AlIrO6Zn2 (P21/c)
functional: ML-r2SCAN+U
plasma frequency: 0.85 eV

4H-SiC with an a-Nb0.6Hf0.4O2.3 overlayer
functional: ML-r2SCAN with hybrid band edges
remark: a learned potential made the glass; this method failed a lab check
electron barrier: -0.05 eV

ZrTe2–ML ZrS2 interface
functional: ML-r2SCAN+rVV10 with HSE06 band edges
remark: this method failed a lab check
electron barrier: 0.27 eV

F9InMn2O3W2 (R32), (01-18) slab
functional: ML-r2SCAN+U
ionization energy: 6.05 eV

BaTi2Si2P2S (Pmma)
functional: ML-PBEsol
estimated band gap: 0.00 eV

Au(111)/tetragonal GeO2(100) stack
functional: ML-r2SCAN+rVV10 with HSE06 band edges
remark: this method failed a lab check
electron barrier: -0.14 eV

AsO3Sb (P21/c), C_Sb defect
functional: ML-DD-RSH-CAM
remark: further charges may be stable
transition level above valence band (+1/0): 2.19 eV

AgTbTe2 (I-42d), Te_i defect
functional: ML-HSE06
remark: further charges may be stable; 4f levels left out
transition level above valence band (+1/0): 0.21 eV

bilayer LuOI
functional: ML-r2SCAN+rVV10
remark: this method failed a lab check
work of separation: 0.265 J/m²

MgRh2Si (Fm-3m)
functional: ML-r²SCAN
bulk modulus: 202 GPa

In2La4N (I4/mmm)
functional: ML-r2SCAN+rVV10
estimated band gap: 0.00 eV

AlGaAs2 with an a-Sm0.6Al0.4O1.5 overlayer
functional: ML-r2SCAN with hybrid band edges
remark: a learned potential made the glass; this method failed a lab check; 4f levels left out
electron barrier: 1.36 eV

CsLuO8W2 (P-3m1)
functional: ML-r2SCAN+U, without spin-orbit coupling, over all directions
mean electron effective mass: 1.48 m_e

Bi3S9ScY2 (C2/c), (331) slab
functional: an ML model of the study of adsorption in HSE06+D4 (starting from r2SCAN+rVV10's structures)
adsorption energy of H by HSE06+D4: 0.37 eV

PdBi2–ML ZrS2 interface
functional: ML-r2SCAN+rVV10
unrelaxed work of separation: 0.47 J/m²

copper cadmium germanium selenide (Cu2CdGeSe4) (I-42m), Al_Cd defect
functional: ML-r2SCAN with HSE06 band edges
remark: further charges may be stable
transition level above valence band (+1/0): 0.85 eV

MgSc5O8 (R-3m), Sc and Mg on each other's sites, charge: 0
functional: ML-r²SCAN
energy to exchange two nearby atoms: -0.17 eV

amorphous Zr0.76Bi0.24O1.34N0.36
functional: ML-r2SCAN with HSE06's shift
remark: a learned potential made the glass; this method failed a lab check
estimated Tauc gap: 3.17 eV

AgMg4Se8Zn (F-43m)
functional: ML-r²SCAN
shear modulus: 15.4 GPa

LaGaxSc1−xO3 (x = 0.75)/BiScO3 heterojunction (substrate: CaSnO3(001))
functional: an ML model of a dielectric-dependent hybrid with spin–orbit coupling
remark: this method failed a lab check
hole barrier from the first layer into the second: -1.04 eV

amorphous (Al2O3)0.325(SiO2)0.596(SrO)0.079
functional: ML-HSE06
remark: a learned potential made the glass
estimated gap with tail states: 5.57 eV

HfN(100)–ML InSe interface
functional: ML-r2SCAN+rVV10
unrelaxed work of separation: 2.21 J/m²

AcBiCuO4Sc (P4/nmm)
functional: ML-HSE06
estimated band gap: 0.07 eV

TaTi3 (Pmmn)
functional: ML-PBEsol with spin–orbit coupling
phonon-limited resistivity at 300 K: 68 μΩ cm